Machine-learned estimates follow: all values approximate what the named method would give, and none is a calculation or measurement. Some random noise has been added.

For the pair binding energy for neutral defects (isolated defects minus complex) for a Se–Bi defect pair (Se_{N}–Bi_{N}) in zinc-blende BN, the surrogate HSE06 value is -0.09 eV.
For the hydrogen-molybdenum pair (H_{i}–Mo_{Ge}) in tetragonal GeO2, the E_b (neutral pair from neutral constituents, positive means attraction) at the surrogate HSE06 level of theory is about 3.0 eV.
Surrogate HSE06 | fluorine-site bromine adjacent to a vacant calcium site in cubic calcium fluoride | binding energy (neutral defects, isolated defects minus complex) | about 2.93 eV
When a complex of a Cu interstitial and a F interstitial (Cu(i)–F(i)) in anatase (TiO2) is treated with surrogate HSE06, the pair binding energy (neutral pair from neutral constituents, positive means attraction) is about 2.5 eV.
For reference, the surrogate HSE06 binding energy (positive if they attract) (between neutral defects) for a pair made of chlorine in an interstitial position and platinum in an interstitial position in 4H-carborundum (P63mc) is 2.89 eV.
We consider the (Auᵢ + Wᵢ) complex in InGaZnO₄ (P2/m, an ordered alloy), for which the surrogate HSE06 E_b (neutral pair from neutral constituents, energy released on pairing) is 0.9 eV.
Based on surrogate HSE06, the E$_b$ (neutral pair from neutral constituents, energy released on pairing) for a Cu–Zn defect pair (Cu$_{i}$–Zn$_{i}$) in rutile SnO$_2$ (P4$_2$/mnm) is estimated at 0.1 eV.
At the surrogate HSE06 level, the binding energy (cost of moving the two defects far apart, all species neutral) for the tungsten adatom directly beside an adsorbed aluminum atom in 1L WSe2 is 0.5 eV.
Modelling the (N_i + Vac_Zn) complex in zinc-blende ZnSe (#216) with surrogate HSE06, one finds that the complex binding energy for neutral defects (positive = bound) is about 1.67 eV.
With exchange and correlation described by surrogate HSE06, the binding energy of the complex (energy released on pairing) for neutral pair from neutral constituents for the vacancy-arsenic pair (V_Hf–As_Hf) in monoclinic HfO2 (P2_1/c) is 3.67 eV.
The entry for the (Re_Cu–Br_O) defect complex in Cu2O (Pn-3m) records the surrogate HSE06 binding energy (positive if they attract) (between neutral defects) as about 0.8 eV.
With surrogate HSE06, the Eb (energy cost of separating the pair) for neutral defects for an interstitial Mn atom complexed with an interstitial B atom in zincblende gallium antimonide (F-43m) is 2.9 eV.
In the surrogate HSE06 description of the complex formed by a substitutional Sn impurity at the La site and a substitutional Ag impurity at the La site (Sn(La)–Ag(La)) in hexagonal lanthana (P-3m1), the association energy for neutral defects (isolated defects minus complex) is about 4.0 eV.
Within surrogate HSE06, the binding energy (positive if they attract) (between neutral defects) for C on O's site next to C on O's site in bixbyite In2O3 (Ia-3) comes to 3.36 eV.
Checked the surrogate HSE06 binding energy (> 0 is attractive) for neutral defects for Br on O's site next to Zn on Ge's site in rutile GeO2 (P42/mnm) and got about 4.2 eV.
The binding energy of the complex for neutral pair from neutral constituents (energy cost of separating the pair) for a vacancy of S next to Hf on Mo's site in 2H-MoS2 (P63/mmc), according to surrogate HSE06, is about 1.1 eV.
In the surrogate HSE06 description of interstitial Cu next to interstitial Zn in wurtzite BeO (P63mc), the association energy for neutral defects (energy cost of separating the pair) is 0.3 eV.
